Task: estimate the ML-HSE06 with spin–orbit coupling result for a CdSe$_{0.4375}$S$_{0.5625}$/AlSb$_{0.75}$As$_{0.25}$ heterostructure, strained to InP (110) (remark: this method failed a lab check).
Answer: E$_{v}$(CdS$_{0.5625}$Se$_{0.4375}$) - E$_{v}$(AlAs$_{0.25}$Sb$_{0.75}$) -1.5 eV

Task: estimate the ML-HSE06 with spin–orbit coupling result for an indium arsenide/Al$_{0.4375}$Ga$_{0.5625}$As$_{0.4375}$P$_{0.5625}$ heterostructure, strained to GaP (110) (remark: this method failed a lab check).
Answer: E$_{v}$(InAs) - E$_{v}$(Al$_{0.4375}$Ga$_{0.5625}$As$_{0.4375}$P$_{0.5625}$) 1.0 eV

Q: What does ML-HSE06 with spin–orbit coupling give for a gallium arsenide/Al$_{0.6875}$In$_{0.3125}$P heterostructure, strained to In$_{0.96}$Ga$_{0.04}$P (110) (remark: this method failed a lab check)?
A: The E$_{v}$(GaAs) - E$_{v}$(In$_{0.3125}$Al$_{0.6875}$P) is 0.7 eV.

Q: What does ML-HSE06 with spin–orbit coupling give for AlAs0.25P0.75/In0.5Al0.5P on In0.5Ga0.5As(110) (remark: this method failed a lab check)?
A: The E$_{v}$(AlAs$_{0.25}$P$_{0.75}$) - E$_{v}$(In$_{0.5}$Al$_{0.5}$P) is 0.0 eV.

Q: What does ML-HSE06 with spin–orbit coupling give for In0.125Al0.625Ga0.25N/In0.1875Al0.8125N on AlN(0001) (remark: this method failed a lab check)?
A: The E$_{v}$(In$_{0.125}$Al$_{0.625}$Ga$_{0.25}$N) - E$_{v}$(In$_{0.1875}$Al$_{0.8125}$N) is 0.0 eV.

Q: What does ML-HSE06 with spin–orbit coupling give for an AlP$_{0.125}$As$_{0.875}$/In$_{0.25}$Ga$_{0.75}$As$_{0.75}$P$_{0.25}$ heterostructure, strained to GaAs$_{0.8125}$P$_{0.1875}$ (001) (remark: this method failed a lab check)?
A: The E$_{v}$(AlAs$_{0.875}$P$_{0.125}$) - E$_{v}$(In$_{0.25}$Ga$_{0.75}$As$_{0.75}$P$_{0.25}$) is -0.6 eV.

Q: What does ML-HSE06 with spin–orbit coupling give for a germanium/In$_{0.6875}$Ga$_{0.3125}$As$_{0.5}$P$_{0.5}$ heterostructure, strained to AlAs$_{0.5625}$Sb$_{0.4375}$ (001) (remark: this method failed a lab check)?
A: The E$_{v}$(Ge) - E$_{v}$(In$_{0.6875}$Ga$_{0.3125}$As$_{0.5}$P$_{0.5}$) is 0.8 eV.

Task: estimate the ML-HSE06 with spin–orbit coupling result for In0.375Ga0.625As0.5Sb0.5/AlAs0.0625Sb0.9375 on GaSb(110) (remark: this method failed a lab check).
Answer: E$_{v}$(In$_{0.375}$Ga$_{0.625}$As$_{0.5}$Sb$_{0.5}$) - E$_{v}$(AlAs$_{0.0625}$Sb$_{0.9375}$) 0.2 eV

Task: estimate the ML-HSE06 with spin–orbit coupling result for an In$_{0.625}$Al$_{0.1875}$Ga$_{0.1875}$As/Ga$_{0.5}$In$_{0.5}$As heterostructure, strained to In$_{0.25}$Al$_{0.0625}$Ga$_{0.6875}$As (110) (remark: this method failed a lab check).
Answer: E$_{v}$(In$_{0.625}$Al$_{0.1875}$Ga$_{0.1875}$As) - E$_{v}$(In$_{0.5}$Ga$_{0.5}$As) 0.0 eV

Q: What does ML-HSE06 with spin–orbit coupling give for a Hg$_{0.5625}$Zn$_{0.4375}$S$_{0.5}$Se$_{0.5}$/Ge$_{0.96875}$Si$_{0.03125}$ heterostructure, strained to Al$_{0.5625}$Ga$_{0.4375}$As (110) (remark: this method failed a lab check)?
A: The E$_{v}$(Hg$_{0.5625}$Zn$_{0.4375}$S$_{0.5}$Se$_{0.5}$) - E$_{v}$(Si$_{0.03125}$Ge$_{0.96875}$) is -1.0 eV.

Task: estimate the ML-HSE06 with spin–orbit coupling result for a Cd$_{0.3125}$Hg$_{0.6875}$Te/Mg$_{0.3125}$Cd$_{0.6875}$Te heterostructure, strained to CdTe (001) (remark: this method failed a lab check).
Answer: E$_{v}$(Hg$_{0.6875}$Cd$_{0.3125}$Te) - E$_{v}$(Cd$_{0.6875}$Mg$_{0.3125}$Te) 0.5 eV

Task: estimate the ML-HSE06 with spin–orbit coupling result for a Sn$_{0.125}$Ge$_{0.875}$/Ge$_{0.6875}$Si$_{0.3125}$ heterostructure, strained to Si (001) (remark: this method failed a lab check).
Answer: E$_{v}$(Ge$_{0.875}$Sn$_{0.125}$) - E$_{v}$(Si$_{0.3125}$Ge$_{0.6875}$) 0.6 eV

Q: What does ML-HSE06 with spin–orbit coupling give for Al0.625Ga0.375As/Si0.5Ge0.375Sn0.125 on Si(001) (remark: this method failed a lab check)?
A: The E$_{v}$(Al$_{0.625}$Ga$_{0.375}$As) - E$_{v}$(Si$_{0.5}$Ge$_{0.375}$Sn$_{0.125}$) is -0.7 eV.

Task: estimate the ML-HSE06 with spin–orbit coupling result for a Ga$_{0.625}$In$_{0.375}$As/Ga$_{0.5}$In$_{0.5}$As heterostructure, strained to GaSb (001) (remark: this method failed a lab check).
Answer: E$_{v}$(In$_{0.375}$Ga$_{0.625}$As) - E$_{v}$(In$_{0.5}$Ga$_{0.5}$As) 0.1 eV

Task: estimate the ML-HSE06 with spin–orbit coupling result for a Zn$_{0.6875}$Hg$_{0.3125}$S/germanium heterostructure, strained to GaAs (001) (remark: this method failed a lab check).
Answer: E$_{v}$(Hg$_{0.3125}$Zn$_{0.6875}$S) - E$_{v}$(Ge) -1.6 eV

Task: estimate the ML-HSE06 with spin–orbit coupling result for a Ga$_{0.75}$Al$_{0.25}$Sb/gallium antimonide heterostructure, strained to GaSb (110) (remark: this method failed a lab check).
Answer: E$_{v}$(Al$_{0.25}$Ga$_{0.75}$Sb) - E$_{v}$(GaSb) -0.1 eV

Task: estimate the ML-HSE06 with spin–orbit coupling result for a Cd$_{0.5625}$Zn$_{0.4375}$Se/Ge$_{0.25}$Si$_{0.75}$ heterostructure, strained to Si$_{0.375}$Ge$_{0.625}$ (001) (remark: this method failed a lab check).
Answer: E$_{v}$(Zn$_{0.4375}$Cd$_{0.5625}$Se) - E$_{v}$(Si$_{0.75}$Ge$_{0.25}$) -0.7 eV

Q: What does ML-HSE06 with spin–orbit coupling give for a Ga$_{0.1875}$Al$_{0.8125}$As/gallium arsenide heterostructure, strained to GaAs (110) (remark: this method failed a lab check)?
A: The E$_{v}$(Al$_{0.8125}$Ga$_{0.1875}$As) - E$_{v}$(GaAs) is -0.5 eV.

Q: What does ML-HSE06 with spin–orbit coupling give for Zn0.6875Mg0.3125S/AlAs0.5625Sb0.4375 on Ge(110) (remark: this method failed a lab check)?
A: The E$_{v}$(Zn$_{0.6875}$Mg$_{0.3125}$S) - E$_{v}$(AlAs$_{0.5625}$Sb$_{0.4375}$) is -2.1 eV.

Q: What does ML-HSE06 with spin–orbit coupling give for an InSb$_{0.375}$P$_{0.625}$/Al$_{0.3125}$Ga$_{0.6875}$As$_{0.375}$Sb$_{0.625}$ heterostructure, strained to In$_{0.3125}$Ga$_{0.6875}$Sb (001) (remark: this method failed a lab check)?
A: The E$_{v}$(InP$_{0.625}$Sb$_{0.375}$) - E$_{v}$(Al$_{0.3125}$Ga$_{0.6875}$As$_{0.375}$Sb$_{0.625}$) is -0.2 eV.

Q: What does ML-HSE06 with spin–orbit coupling give for a Ga$_{0.125}$In$_{0.875}$As/aluminum arsenide heterostructure, strained to InP (110) (remark: this method failed a lab check)?
A: The E$_{v}$(In$_{0.875}$Ga$_{0.125}$As) - E$_{v}$(AlAs) is 0.6 eV.

Task: estimate the ML-HSE06 with spin–orbit coupling result for In0.375Al0.625As0.75P0.25/Al0.625Ga0.375As0.1875Sb0.8125 on ZnS0.0625Te0.9375(001) (remark: this method failed a lab check).
Answer: E$_{v}$(In$_{0.375}$Al$_{0.625}$As$_{0.75}$P$_{0.25}$) - E$_{v}$(Al$_{0.625}$Ga$_{0.375}$As$_{0.1875}$Sb$_{0.8125}$) -0.6 eV

Task: estimate the ML-HSE06 with spin–orbit coupling result for an AlAs$_{0.125}$P$_{0.8125}$Sb$_{0.0625}$/Ga$_{0.875}$In$_{0.125}$As heterostructure, strained to Si$_{0.28125}$Ge$_{0.71875}$ (001) (remark: this method failed a lab check).
Answer: E$_{v}$(AlAs$_{0.125}$P$_{0.8125}$Sb$_{0.0625}$) - E$_{v}$(In$_{0.125}$Ga$_{0.875}$As) -0.7 eV

Task: estimate the ML-HSE06 with spin–orbit coupling result for a Ga$_{0.875}$Al$_{0.125}$As/Ga$_{0.1875}$Al$_{0.8125}$As heterostructure, strained to GaAs (110) (remark: this method failed a lab check).
Answer: E$_{v}$(Al$_{0.125}$Ga$_{0.875}$As) - E$_{v}$(Al$_{0.8125}$Ga$_{0.1875}$As) 0.4 eV

Task: estimate the ML-HSE06 with spin–orbit coupling result for a silicon/Si$_{0.875}$Ge$_{0.0625}$Sn$_{0.0625}$ heterostructure, strained to Ge (110) (remark: this method failed a lab check).
Answer: E$_{v}$(Si) - E$_{v}$(Si$_{0.875}$Ge$_{0.0625}$Sn$_{0.0625}$) -0.1 eV

Q: What does ML-HSE06 with spin–orbit coupling give for an In$_{0.3125}$Ga$_{0.6875}$As$_{0.375}$Sb$_{0.625}$/ZnTe$_{0.8125}$Se$_{0.1875}$ heterostructure, strained to ZnTe (001) (remark: this method failed a lab check)?
A: The E$_{v}$(In$_{0.3125}$Ga$_{0.6875}$As$_{0.375}$Sb$_{0.625}$) - E$_{v}$(ZnSe$_{0.1875}$Te$_{0.8125}$) is 0.6 eV.

Q: What does ML-HSE06 with spin–orbit coupling give for a GaSb$_{0.25}$As$_{0.75}$/ZnTe$_{0.75}$S$_{0.25}$ heterostructure, strained to GaAs (001) (remark: this method failed a lab check)?
A: The E$_{v}$(GaAs$_{0.75}$Sb$_{0.25}$) - E$_{v}$(ZnS$_{0.25}$Te$_{0.75}$) is 0.4 eV.

Q: What does ML-HSE06 with spin–orbit coupling give for a magnesium sulfide/Mg$_{0.5}$Zn$_{0.5}$Se heterostructure, strained to In$_{0.25}$Ga$_{0.75}$As (001) (remark: this method failed a lab check)?
A: The E$_{v}$(MgS) - E$_{v}$(Zn$_{0.5}$Mg$_{0.5}$Se) is -1.2 eV.

Q: What does ML-HSE06 with spin–orbit coupling give for an Al$_{0.5}$Ga$_{0.5}$As$_{0.875}$P$_{0.125}$/In$_{0.125}$Al$_{0.0625}$Ga$_{0.8125}$As$_{0.3125}$P$_{0.6875}$ heterostructure, strained to GaAs (001) (remark: this method failed a lab check)?
A: The E$_{v}$(Al$_{0.5}$Ga$_{0.5}$As$_{0.875}$P$_{0.125}$) - E$_{v}$(In$_{0.125}$Al$_{0.0625}$Ga$_{0.8125}$As$_{0.3125}$P$_{0.6875}$) is -0.1 eV.

Q: What does ML-HSE06 with spin–orbit coupling give for an AlP$_{0.1875}$As$_{0.8125}$/GaSb$_{0.5}$As$_{0.5}$ heterostructure, strained to GaAs (001) (remark: this method failed a lab check)?
A: The E$_{v}$(AlAs$_{0.8125}$P$_{0.1875}$) - E$_{v}$(GaAs$_{0.5}$Sb$_{0.5}$) is -1.3 eV.

Q: What does ML-HSE06 with spin–orbit coupling give for a Cd$_{0.0625}$Mg$_{0.9375}$Se$_{0.6875}$Te$_{0.3125}$/aluminum arsenide heterostructure, strained to In$_{0.75}$Al$_{0.25}$As (001) (remark: this method failed a lab check)?
A: The E$_{v}$(Cd$_{0.0625}$Mg$_{0.9375}$Se$_{0.6875}$Te$_{0.3125}$) - E$_{v}$(AlAs) is -0.8 eV.

Q: What does ML-HSE06 with spin–orbit coupling give for Hg0.375Zn0.625S/GaP on In0.25Al0.75As(001) (remark: this method failed a lab check)?
A: The E$_{v}$(Hg$_{0.375}$Zn$_{0.625}$S) - E$_{v}$(GaP) is -0.7 eV.